Surrogate-model predictions

According to estimated HSE06, Cu on C's site next to S on C's site in 3C-SiC (F-43m) has a binding energy (positive if they attract) (Cu_C(-3) + S_C(+2) → Cu_C–S_C(-1)) of 2.3 eV.
At the surrogate HSE06 level, Al on Hf's site next to a vacancy of Hf in monoclinic HfO2 (P21/c) shows a binding energy (positive if they attract) (Al_Hf(-1) + v_Hf(-2) → Al_Hf–v_Hf(-3)) of 0.76 eV.
At the estimated HSE06 level, a pair made of a vacant O site and the Cu interstitial (Va_O–Cu_i) in wurtzite zinc oxide shows a binding energy (positive if they attract) (v_O(+2) + Cu_i(+2) → v_O–Cu_i(+4)) of -1.53 eV.
At the ML-estimated HSE06 level, a pair made of a substitutional Hf impurity at the Ga site and a vacant N site (Hf_Ga–Va_N) in alpha-gallium nitride shows a binding energy (positive if they attract) (Hf_Ga(+1) + v_N(0) → Hf_Ga–v_N(+1)) of 0.38 eV.